Approximate values from a learned model (not calculations).

1. ZrNi₄Pt (No. 25): ML-r2SCAN meta-GGA intensity reflection coefficient at 650 nm 62.7 %